Estimates from a network trained on simulations for known or invented materials

With ML-r2SCAN + SOC, we obtain for SrAsO2I (Cmcm, no. 63) a r2SCAN gap with the coupling of 3.5 eV. With ML-r2SCAN + SOC, we obtain for C6H14F4ZrN2O2 (C2/c) a r2SCAN gap with the coupling of 4.8 eV. Calculations on LiCd2InSe4 (Cm, no. 8) with ML-r2SCAN + SOC yield a r2SCAN gap with the coupling of 1.1 eV. Calculations on BaTi2Mn2Cd2PN5 (P-1) with ML-r2SCAN + SOC yield a r2SCAN gap with the coupling of 0.7 eV. With ML-r2SCAN + SOC, we obtain for Be2Cd4Ga3Ag3Te12 (I4/m, no. 87) a r2SCAN gap with the coupling of 1.0 eV. Calculations on Li2Sn2Te3 (P21, no. 4) with ML-r2SCAN + SOC yield a r2SCAN gap with the coupling of 0.9 eV. With ML-r2SCAN + SOC, we obtain for NaCuUSe2S (Cmcm, no. 63) a r2SCAN gap with the coupling of 0.4 eV. Calculations on RbGdHgO3 (P21/m, no. 11) with ML-r2SCAN + SOC yield a r2SCAN gap with the coupling of 2.6 eV. Calculations on Tl2GaNpO6 (Fm-3m) with ML-r2SCAN + SOC yield a r2SCAN gap with the coupling of 0.4 eV. Calculations on YAsSe4 (P-1, no. 2) with ML-r2SCAN + SOC yield a r2SCAN gap with the coupling of 1.0 eV. With ML-r2SCAN + SOC, we obtain for Na3TlO3 (P21/c) a r2SCAN gap with the coupling of 1.4 eV. Calculations on K3TlO3 (P21/c, no. 14) with ML-r2SCAN + SOC yield a r2SCAN gap with the coupling of 1.9 eV. Calculations on AmTa3O9 (C2221) with ML-r2SCAN + SOC yield a r2SCAN gap with the coupling of 0.8 eV. Calculations on C17H16Br2N2 (P21, no. 4) with ML-r2SCAN + SOC yield a r2SCAN gap with the coupling of 3.3 eV. With ML-r2SCAN + SOC, we obtain for BaNb4Bi2TeO16 (R-3) a r2SCAN gap with the coupling of 2.6 eV. With ML-r2SCAN + SOC, we obtain for Rb2Li2ThTe4 (C2/m, no. 12) a r2SCAN gap with the coupling of 1.6 eV.